Estimates from a network trained on simulations for possibly hypothetical materials:

ML-r²SCAN gives Al₂InNi₂ (space group C2/c) a width of the energy range where the principal components of Re ε differ in sign of 0.000 eV. ML-r²SCAN+U shifted to the HSE06 gap gives Cl₄F₂Nb₃ (space group Pc) a threshold energy for direct absorption of 1 per micrometer of 1.42 eV. ML-r²SCAN+rVV10 predicts that Bi₂HfPdS₆ (space group P1̄) has a predicted minimum direct band gap of 0.76 eV. ML-r²SCAN and r²SCAN+rVV10 predicts that BaSb (space group P6̄m2) has a lattice contribution to the static dielectric constant of 4.30. ML-r²SCAN gives the (0001) surface plane of In₃O₂Sr₉ (space group P3̄m1) a directionally averaged tensile surface stress of 0.09 N/m. ML-r²SCAN+rVV10 gives Ba₂CaI₆ (space group Immm) a cell volume per atom of 43.5 Å³ per atom. ML-r²SCAN+rVV10 shifted to the HSE06 gap predicts that B₉H₁₆O₂S₂ (space group Imm2) has a threshold energy for direct absorption of 10 per micrometer of 5.42 eV. ML-r²SCAN gives Y2FeRuGa4 (space group Amm2) a L* (CIELAB colour) of 76.7. ML-r²SCAN predicts that IrLaP₂Rh (space group C2/m) has an average interband dielectric loss factor ε″ over the 800–2500 nm band of 25.0. ML-r²SCAN+rVV10 predicts that CdCl₆Cs₄ (space group R3̄c) has a valence-band density-of-states effective mass of 17.7 m0. ML-r²SCAN+SOC predicts that Ac5Nb2O12 (space group C2/m) has a spin-splitting strength α in the conduction band of 0.0000 eV Å. ML-r²SCAN shifted to the HSE06 gap predicts that F₁₁GeS₁₄Sr₇ (space group P1̄) has a threshold energy for direct absorption of 10 per micrometer of 2.88 eV.